Estimated by a model fitted to DFT

NiSi2(111) with a TaN(11-20) [P-6m2] overlayer
functional: ML-estimated r²SCAN+rVV10
work per unit area to separate the interface into two free surfaces: 3.02 J m⁻²

Li2O(111) with a MnPt(101) overlayer
functional: ML-estimated r²SCAN+rVV10
remark: this method failed a lab check: work of separation
work per unit area to separate the interface into two free surfaces: 0.99 J m⁻²